## ZrTi2GaAs [P4/mmm]
ML-r2SCAN results
ε_2^inter(5 eV): 9.9

## Ba3Zr2U6Zn6Ge9 [R3, rhombohedral]
ML-r2SCAN results
ε_2^inter(5 eV): 8.9

## ScMg3In [R3m, rhombohedral]
ML-r2SCAN results
ε_2^inter(5 eV): 4.08

## Ba2AuZn4In3 [P-4m2, tetragonal]
ML-r2SCAN results
ε_2^inter(5 eV): 4.71

## Hf2Mn [P-3m1, trigonal]
ML-r2SCAN results
ε_2^inter(5 eV): 8.45

## Ta5Nb5Al2 [C2/m, monoclinic]
ML-r2SCAN results
ε_2^inter(5 eV): 13.6

## MnAl5Ga3Ge9Pd3 [P2/m]
ML-r2SCAN results
ε_2^inter(5 eV): 8.7

## BaNa2Ga2Ge2 [Immm, orthorhombic]
ML-r2SCAN results
ε_2^inter(5 eV): 6.04

## Sc2FeNiGe4 [P1, triclinic]
ML-r2SCAN results
ε_2^inter(5 eV): 11.1

## TiNbPt2 [F222]
ML-r2SCAN results
ε_2^inter(5 eV): 12.3

## SrCa3Pt2 [Pmc21, orthorhombic]
ML-r2SCAN results
ε_2^inter(5 eV): 4.73

## La2NbNiSn3Au7 [Pmmn]
ML-r2SCAN results
ε_2^inter(5 eV): 7.54

## Ag6Zn8Si [R-3, rhombohedral]
ML-r2SCAN results
ε_2^inter(5 eV): 3.38

## Ca12Ir2Rh [Cmce, orthorhombic]
ML-r²SCAN+rVV10 results
ε_2^inter(5 eV): 2.69

## Al2Ga5Cu3Sn25 [P4/mmm, tetragonal]
ML-r2SCAN results
ε_2^inter(5 eV): 2.60

## TiAl6Zn2GaIr2 [P63/mmc, hexagonal]
ML-r2SCAN results
ε_2^inter(5 eV): 11.8

## AgCrRhSn [F-43m, cubic]
ML-r2SCAN results
ε_2^inter(5 eV): 8.13

## V3Co2Si7 [P2/m, monoclinic]
ML-r2SCAN results
ε_2^inter(5 eV): 18.3

## Ba2TiYO6 [Fm-3m, cubic]
ML-r²SCAN+U results
ε_2^inter(5 eV): 1.71

## Y5ScCu4 [P4/mmm, tetragonal]
ML-r2SCAN results
ε_2^inter(5 eV): 7.12

## La3IrPt2Si3 [P-62m]
ML-r2SCAN results
ε_2^inter(5 eV): 10.1

## MnFe4Al2P [I4/mcm, tetragonal]
ML-r2SCAN results
ε_2^inter(5 eV): 8.27

## Ca2La6Y3Mg4Pd10 [F222, orthorhombic]
ML-r2SCAN results
ε_2^inter(5 eV): 6.25

## Sc4Ti7Ga7Co8Ir9 [Pmmm, orthorhombic]
ML-r2SCAN results
ε_2^inter(5 eV): 10.7

## Sc2NiPd [P21/m]
ML-r2SCAN results
ε_2^inter(5 eV): 7.98

## NbTa2C2 [R-3m]
ML-r2SCAN results
ε_2^inter(5 eV): 11.0

## Sr2CaY [P4mm, tetragonal]
ML-r2SCAN results
ε_2^inter(5 eV): 2.18

## Y2NiPt3 [Pmm2, orthorhombic]
ML-r2SCAN results
ε_2^inter(5 eV): 6.95

## MgTi3Al3Ni12Pd2 [R3m, rhombohedral]
ML-r2SCAN results
ε_2^inter(5 eV): 7.14

## Pd6Fe5Ga [Cmmm]
ML-r2SCAN results
ε_2^inter(5 eV): 6.32

## Y3Ru2 [R-3, rhombohedral]
ML-r2SCAN results
ε_2^inter(5 eV): 6.23

## SrNb2Cr9 [R-3m, rhombohedral]
ML-r2SCAN results
ε_2^inter(5 eV): 9.4